| Compound | Space group | Method | Result |
|---|---|---|---|
| hexagonal RhFe₂Sn₄ | No. 194 | ML-DFT-r2SCAN | optical reflectivity R at 450 nm 53 % |
| tetragonal Bi₂ScS₄F | No. 123 | ML-DFT-r2SCAN | hole eff. mass (ab plane) 0.28 m0 |
| Nb6PtSb | Pm-3 | ML-DFT-r2SCAN | resistivity–mean free path product (ρλ) 14 ×10⁻¹⁶ Ω m² |
| Ba4PtIr2O12 | C2/m | ML-DFT-HSE06 | estimated Eg (direct) 1.8 eV |
| tetragonal Sr₂Ni₄GeAs₃ | No. 115 | ML-DFT-r2SCAN | P-wave velocity VP 4.9 km/s |
| rhombohedral Pd₂AlFe₃ | No. 166 | ML-DFT-r2SCAN | density ρ 8.5 g cm⁻³ |
| orthorhombic NbAu₂Al₂ | No. 57 | ML-DFT-r2SCAN | electronic density of states at the Fermi level N(EF) 0.38 per eV per atom |
| Rb4Pa3NbO12 | Fm-3m | ML-r²SCAN shifted to the HSE06 gap | direct-transition absorption coefficient α(589 nm) 0 per μm |
| Co2MnSb | P4/mmm | ML-DFT-r2SCAN | cohesion energy calculated with SO coupling 3.8 eV atom⁻¹ |
| hexagonal LaCuGa | No. 189 | ML-DFT-r2SCAN | ρλ along the most favorable axis 20 ×10⁻¹⁶ Ω m² |
| orthorhombic Na₃Ni₂RuO₆ | No. 70 | ML-r²SCAN+U | vibrational free energy at 100 K 60 meV atom⁻¹ |
| monoclinic Au₂GaSi₂ | No. 12 | ML-DFT-r2SCAN | Im ε_inter at ħω = 0.5 eV 29 |
| hexagonal C₃Rh₉Sn₃Si₂ | No. 189 | ML-DFT-r2SCAN | Im ε_inter at ħω = 2 eV 21 |
| LaFe3 | P-3m1 | ML-DFT-r2SCAN | high-frequency edge of the phonon DOS 264 cm⁻¹ |
| CaAlNi | Pnma | ML-DFT-r2SCAN | Im ε_inter at ħω = 2 eV 16 |
| Y5Bi5Se5S4O6 | P-1 | ML-DFT-r2SCAN | vt 2.2 km/s |